Estimates, from a fitted model

# ML-estimated E_g [eV]
Na2SmCuS3 2.15
Na2.85Sr0.15BiO4 2.65
BiSiAgSe4 1.25
monoclinic Rb1.84Tl0.16SmTa2S7 (space group C2) 1.44
Sr2ZnSi2S6O 4.31
Rb2Ca0.05Ba0.95Nb2Se11 1.50
Er4Ti(SO)4 0.97
LiEuGe2O6 3.40
PrSi3N5 4.24
NaB3P2O10 7.88
HgGa2O4 2.98
Ge3Ru1.25Rh0.75 (space group P-4c2) 0.43
Nd2VO4(PO4) 3.71
Cd2Sn2MoP6 0.69
Na2Sr11In6P14 1.51
cubic ZnS0.83Se0.17 (space group F-43m) 3.31
Ag2RbSb (space group Fm-3m) 0.81
Sn0.56TePb0.44 0.08
KNb0.9As0.1O3 3.33
Nd0.5La0.5N 1.27
Mn0.3Sn0.1Pr1.25Ba1.35Cu3O7.1 1.50
Ba1.724F2.447I0.08Cl0.92 7.79
Sb0.4Bi3.6MgS7 1.05
CuW0.8Mo0.2O4 2.25